Y3ZnTe2 (Immm) was studied in ML-r²SCAN+rVV10, where its Drude plasma frequency equals 2.71 eV.
Within ML-GGA-PBEsol, the (20-21) surface of Ru3SnSi4 (P3) is found to have a surface energy of 1.84 J m-2.
Ge3SeTe2 (P21/m, no. 11) was studied in ML-GW (G0W0 from r²SCAN), where its predicted band-gap energy equals 0.56 eV.
Within ML-r²SCAN+rVV10, ZrBi (Pmmn, no. 59) is found to have a Drude plasma frequency of 3.90 eV.
Al0.625Ga0.375As0.8125P0.1875/AlAs on AlAs(110) was studied in ML-HSE06 + SOC (remark: this method failed a lab check), where its valence band offset ΔE_v (positive if lower in AlAs) equals 0.17 eV.
KV3Si2O9 (I-42m, no. 121) (calculated at 300 K) was studied in ML-r²SCAN+U, where its lattice thermal conductivity κ_l in the absence of isotopic disorder equals 5.3 W/m-K.
GaRh3O6 (R3, no. 146) (calculated at 300 K) was studied in ML-r2SCAN meta-GGA, where its lattice thermal conductivity κ_l in the absence of isotopic disorder equals 29.6 W/m-K.
MgSc2Se3S (C2/c, no. 15) was studied in ML-r2SCAN meta-GGA, where its G equals 37.2 GPa.
La2Sc6Ga2Bi (C2/m, no. 12) was studied in ML-r²SCAN, from the Fermi surface, where its average plasma frequency ω_p equals 1.67 eV.
An Ag-site vacancy in Ag3SbSe2Ca2 (C2, no. 5) (growth conditions giving the lowest defect formation energy) was studied in ML-r²SCAN+rVV10 with HSE06 band edges (remark: further charges may be stable), where its E_form (E_F at midgap) equals 0.01 eV.
Ba2AuIn (Cmcm, no. 63) was studied in ML-r²SCAN+rVV10, where its G equals 10.2 GPa.
CsPO2 (P3121, no. 152) was studied in ML-r2SCAN meta-GGA, where its high-frequency dielectric constant equals 2.68.